Surrogate-model predictions

YOF, Ti atom at an interstitial site [+2], rhombohedral | ML-estimated r2SCAN | migration barrier: 1.93 eV
wurtzite AlN, interstitial Mn beside substitutional Ca on the Al sublattice | ML-HSE06 (remark: shallow levels aren't counted) | ε(+2/+1) − E_V: 1.25 eV
Al2O3 (space group C2/m), +3 state of Au atom at an interstitial site, θ-phase | surrogate r2SCAN | migration energy: 1.11 eV
monoclinic HfO2 (space group P21/c), barium on the hafnium site beside arsenic in place of one oxygen atom | surrogate HSE06 | charge-conserving binding energy for As_O(+3) + Ba_Hf(-2) → As_O–Ba_Hf(+1): 2.9 eV
monoclinic Ga2O3, substitutional O on the Ga site next to Al substituting for Ga | ML-HSE06 | binding energy (positive if they attract) (Al_Ga(0) + O_Ga(+1) → Al_Ga–O_Ga(+1)): 0.22 eV
alpha-quartz GeO2, La_Ge substitutional defect and P substituting for Ge on neighbouring sites | ML-estimated HSE06 (remark: shallow levels aren't counted) | ε(+1/0) referenced to the valence band edge: 1.39 eV
2H-WSe2 (space group P63/mmc), Sc atom occupying a W site beside Mg replacing a W atom | surrogate HSE06 (remark: shallow levels aren't counted) | thermodynamic -1/-2 level above the valence band: 0.76 eV
TiO2, F_O bound to a nearest-neighbour O vacancy in the +3 charge state, rutile | ML-predicted r2SCAN | activation energy for migration: 1.04 eV
InGaZnO4 (space group P2/m), one Nb atom in place of a host Ga atom as a nearest neighbour of a single Y atom replacing In, an ordered alloy | ML-HSE06 | Fermi-level-dependent binding energy at mid-gap: 0.14 eV
3C-SiC, first-neighbour pair formed by the S_C substitutional defect and the Li interstitial | ML-predicted HSE06 | fixed-charge binding energy for S_C(+2) + Li_i(+1) → S_C–Li_i(+3): -0.96 eV
diamond cubic Si (space group Fd-3m), manganese interstitial beside a V_Si vacancy | estimated HSE06 (remark: shallow levels aren't counted) | transition level above valence band (0/-1): 0.89 eV
2H-MoS2 (space group P63/mmc), nearest-neighbour pair of Sc on the Mo sublattice and a single C atom replacing S | estimated HSE06 | complex binding energy for total charge -1: 0.49 eV